Estimates for ideal, clean interfaces

Crystal & Theory & Remark & Result \\
\hline
cubic HfRu(110)/tetragonal CuGaSe2(110) & ML-predicted r²SCAN+rVV10 & this method failed a lab check: work of separation & work of separation per unit area 2.3 J/m² \\
P4132 Ta3Al2C(100) on P4/nmm ZrSiSe(001) & ML-predicted r²SCAN+rVV10 & - & work of separation per unit area 1.6 J/m² \\
hexagonal Ru(0001)/cubic LiCl(100) & ML-predicted r²SCAN+rVV10 & this method failed a lab check: work of separation & work of separation per unit area 0.5 J/m² \\
orthorhombic ZrSi2(001)/tetragonal BaO2(001) & ML-predicted r²SCAN+rVV10 & this method failed a lab check: work of separation & work of separation per unit area 1.4 J/m² \\
R-3 SbI3(10-11) on F-43m BN(100) & ML-predicted r²SCAN+rVV10 & - & work of separation per unit area 0.5 J/m² \\
hexagonal LaGa2(0001)/rhombohedral KNdS2(0001) & ML-predicted r²SCAN+rVV10 & this method failed a lab check: work of separation & work of separation per unit area 0.7 J/m² \\
orthorhombic Cu2SnTe3(101)/hexagonal ZnS(0001)A & ML-predicted r²SCAN+rVV10 & this method failed a lab check: work of separation & work of separation per unit area 0.6 J/m² \\
Fd-3m LuRh2(110) on I-42d ZnGeP2(110) & ML-predicted r²SCAN+rVV10 & this method failed a lab check: work of separation & work of separation per unit area 3.1 J/m² \\
tetragonal Pt3Ge(101)/cubic HoRh(110) & ML-predicted r²SCAN+rVV10 & - & work of separation per unit area 3.4 J/m² \\
tetragonal Ta4N5(001)/cubic CaO(100) & ML-predicted r²SCAN+rVV10 & this method failed a lab check: work of separation & work of separation per unit area 1.5 J/m² \\
cubic Pd(111)/orthorhombic SrRuO3(100) & ML-predicted r²SCAN+rVV10 & - & work of separation per unit area 2.3 J/m² \\
I4/m Nb5Te4(100) on P6/mmm YGa2(11-20) & ML-predicted r²SCAN+rVV10 & - & work of separation per unit area 1 J/m² \\
Pm-3m VTc(100) on Im-3m Fe(110) & ML-predicted r²SCAN+rVV10 & - & work of separation per unit area 5.3 J/m² \\
rhombohedral RbDyO2(0001)/orthorhombic CsS(010) & ML-predicted r²SCAN+rVV10 & - & work of separation per unit area 0.2 J/m² \\
cubic HfRu(110)/tetragonal Zr5Te4(110) & ML-predicted r²SCAN+rVV10 & - & work of separation per unit area 2 J/m² \\
tetragonal Si3Ge(110) [diamond structure (100)]/tetragonal ThOS(001) & ML-predicted r²SCAN+rVV10 & - & work of separation per unit area 1.1 J/m² \\
W(100) [Im-3m]/cubic BaSnO3(100) & ML-predicted r²SCAN+rVV10 & this method failed a lab check: work of separation & work of separation per unit area 3.2 J/m² \\
Fm-3m NiSi2(110) on Pnma Ni2Ge(100) & ML-predicted r²SCAN+rVV10 & - & work of separation per unit area 2.5 J/m² \\
Bi(0001) on B-terminated MgB2(0001) & ML-predicted r²SCAN+rVV10 & this method has passed no lab check, and failed one on pairs that react & interface separation energy 1.4 J/m² \\
SiO2(001) [P41212]/tetragonal BiOI(001) & ML-predicted r²SCAN+rVV10 & - & work of separation per unit area 0.2 J/m² \\
tetragonal Cs2HgO2(001)/cubic BAs(100) & ML-predicted r²SCAN+rVV10 & - & work of separation per unit area 0.4 J/m² \\
I4/mcm Hf2Ge(101) on P-6m2 TaN(10-10) & ML-predicted r²SCAN+rVV10 & - & work of separation per unit area 2.3 J/m² \\
Fm-3m CaTe(100) on I4/mmm Ca4As2O(001) & ML-predicted r²SCAN+rVV10 & - & work of separation per unit area 1.1 J/m² \\
cubic V(110)/cubic InSb(110) & ML-predicted r²SCAN+rVV10 & this method failed a lab check: work of separation & work of separation per unit area 2.2 J/m² \\